Within ML-r2SCAN, Pt7Cu in contact with Cd2SeTe(001) is found to have a specific interface energy γ_i of 0.6 J/m2.
Within ML-r2SCAN, Ce2Cu(SeO4)2(TeO3)2 [P2_1, monoclinic] is found to have a bulk elastic modulus of 44 GPa.
SiO2(001) [P4_12_12] grown on cubic CuBr(110) was studied in ML-r2SCAN+rVV10 with HSE06 band edges, where its valence band offset E_v(film) − E_v(substrate) equals -3.5 eV.
Within ML-r2SCAN+rVV10, LaSnSe3(103) surface [P2_1/m, monoclinic] is found to have a WF of 4.8 eV.
Within ML-r2SCAN+rVV10, Ni3GeO6 [Pnma, orthorhombic] is found to have a shear modulus G of 79 GPa.
crystalline MoTaN2 on amorphous Al2O3 was studied in ML-r2SCAN (remark: a learned potential made the glass; this method failed a lab check), where its effective work function (EWF) equals 4.9 eV.
Within ML-r2SCAN, the neutral O vacancy (VO) in Sc3NiO6 [R-3, rhombohedral] (O-rich chemical potentials) is found to have an E_f of 3.1 eV.
C14H18CdO12Se2 [P-1, triclinic] was studied in ML-r2SCAN+rVV10, where its effective mass of holes equals 6 m_0.